Estimates, from a fitted model

ML-estimated volume per atom V₀ [Å³/atom]:
Ce$_{9}$Nb$_{16}$Cl$_{3}$ 23
Ca$_{2}$Ti$_{2}$H$_{10}$CBr$_{2}$O$_{11}$ 11.2
Tl$_{4}$Li$_{2}$O$_{7}$ 13.2
AuSe$_{3}$O$_{9}$F$_{3}$ 15.0
CsSmMgTe3 38
Na$_{2}$GePd$_{3}$O$_{9}$ 11.9
Cs$_{2}$Mn$_{3}$F$_{8}$ 16.8
YAg$_{2}$ 21
Sr2MgWS6 22
Ba4NaGa3O9 16.2
Ta$_{3}$GeS$_{6}$ (P6$_{3}$/mcm, No. 193) 19.3
WSeCl$_{3}$ 25
KNb$_{3}$Be$_{2}$O$_{10}$ 13.0
Rb$_{3}$GdAs$_{2}$S$_{8}$ 29
Tb3BIrO8 11.7
Cs$_{0.5}$Rb$_{0.5}$Na$_{7}$P$_{4}$O$_{14}$ 13.7
BeSi$_{2}$ 15.2
NaTiEuO$_{4}$ 12.7
Ce$_{3}$In$_{4}$Pd$_{3}$ 23
Sr$_{2}$Ho$_{2}$TaCu$_{5}$Te$_{10}$ 27
EuCrS2O 16.5
Sm$_{3}$DyGa$_{6}$Ru$_{3}$Pb$_{3}$ 21
Ag$_{2}$SbPbI$_{3}$O$_{10}$ 16.1
K$_{6}$P$_{4}$Pb$_{3}$S$_{16}$ 26
Sr3Ti2B6O16 11.2
SrVZnAs$_{2}$O$_{9}$ 13.3
Nd$_{5}$Ti$_{2}$CuS$_{5}$O$_{7}$ 16.5
EuSi$_{2}$N$_{6}$O$_{20}$ 13.5
Cs$_{3}$Cr$_{5}$Co$_{3}$F$_{8}$ 17.4
BiS0.95O0.05Br 26
SmCr$_{2}$As$_{8}$B 17.6
GaLa4Se8 27